Estimated by a model fitted to DFT

I4/mmm In(001) on I4/mcm Nb5Si3(110); ML-predicted r²SCAN+rVV10; work of separation 2.72 J/m²
rhombohedral Al2O3 (0001)/rhombohedral ZnPtF6 (01-12) interface; ML-predicted r²SCAN+rVV10; work of separation 0.75 J/m²
C15 ScNi2 (100)/Ruddlesden-Popper Ba2ZrS4 (101) interface; ML-predicted r²SCAN+rVV10 (remark: this method failed a lab check: work of separation); work of separation 1.45 J/m²
Pnma Pt2Ge3(100) on P3121 BeF2(10-11); ML-predicted r²SCAN+rVV10 (remark: this method failed a lab check: work of separation); work of separation 0.62 J/m²
C2/m TaTe2(20-1) on P-421c Pd4Se(001); ML-predicted r²SCAN+rVV10; work of separation 1.69 J/m²
tetragonal Mo5Si3 (110)/fcc Pd (111) interface; ML-predicted r²SCAN+rVV10; work of separation 4.7 J/m²
film of In (101) on Zr-terminated Zr2SnC (0001); ML-predicted r²SCAN+rVV10 (remark: this method has passed no lab check, and failed one on pairs that react); work of separation 3.13 J/m²
film of TiN (001) on VN (110); ML-predicted r²SCAN+rVV10 (remark: this method has passed no lab check, and failed one on pairs that react); work of separation 2.4 J/m²
tetragonal ZnGeP2 (110)/cubic NaF (100) interface; ML-predicted r²SCAN+rVV10; work of separation 0.23 J/m²
film of Ca (111) on Mo-terminated Mo2B (001); ML-predicted r²SCAN+rVV10 (remark: this method has passed no lab check, and failed one on pairs that react); work of separation 2.26 J/m²
film of Hf (0001) on W2C (111); ML-predicted r²SCAN+rVV10 (remark: this method has passed no lab check, and failed one on pairs that react); work of separation 4.46 J/m²
P-3m1 MgI2(01-11) on Cmc21 Ag5SbS4(010); ML-predicted r²SCAN+rVV10; work of separation 0.33 J/m²
cubic YMg (100)/orthorhombic Ru4Si3 (001) interface; ML-predicted r²SCAN+rVV10; work of separation 3.26 J/m²
monoclinic Co2Al9 (001)/rutile RuO2 (110) interface; ML-predicted r²SCAN+rVV10; work of separation 3.63 J/m²
Pm-3m TmIn3(110) on P63/mcm Zr5Ge3(10-10); ML-predicted r²SCAN+rVV10; work of separation 2.75 J/m²
1T'-MoTe2 (001)/rhombohedral Y6WO12 (11-20) interface; ML-predicted r²SCAN+rVV10 (remark: this method failed a lab check: work of separation); work of separation 0.51 J/m²
body-centered tetragonal In (101)/tetragonal RbAgO (101) interface; ML-predicted r²SCAN+rVV10 (remark: this method failed a lab check: work of separation); work of separation 0.53 J/m²
Fm-3m TbTe(100) on Pnma PbBr2(100); ML-predicted r²SCAN+rVV10 (remark: this method failed a lab check: work of separation); work of separation 0.74 J/m²
tetragonal WSi2 (001)/tetragonal TaMoN (001) interface; ML-predicted r²SCAN+rVV10; work of separation 2.91 J/m²
P21/m TiS3(10-1) on Pm-3m CsBr(110); ML-predicted r²SCAN+rVV10; work of separation 0.28 J/m²
CsCl-type PrHg (110)/orthorhombic Ir3Si4 (100) interface; ML-predicted r²SCAN+rVV10; work of separation 2.57 J/m²
Pm-3m ScPt(111) on P63/mmc Ti2GaC(0001); ML-predicted r²SCAN+rVV10; work of separation 3.71 J/m²
film of Au (111) on C54-structured TiSi2 (001); ML-predicted r²SCAN+rVV10 (remark: this method has passed no lab check, and failed one on pairs that react); work of separation 2.44 J/m²
orthorhombic FeAl3Si2 (110)/orthorhombic RuGa2 (001) interface; ML-predicted r²SCAN+rVV10 (remark: this method failed a lab check: work of separation); work of separation 2.79 J/m²